Predictions of a model fitted to DFT:

When glassy Si0.75Al0.25O1.56N0.21 is calculated with ML-r2SCAN (remark: a learned potential made the glass), the formation energy is -2.68 eV/atom. We ran ML-r2SCAN on cubic SrRbCl3 (space group Pm-3m) and found that its electronic permittivity by r2SCAN is 2.41. When trigonal GaIr3Ge5 (space group P3m1) is calculated with ML-r2SCAN, the shear modulus is 33.0 GPa. We ran ML-r²SCAN+D3 on amorphous As20Sb27Se36Te17 (remark: a learned potential made the glass) and found that its formation energy is -0.05 eV/atom.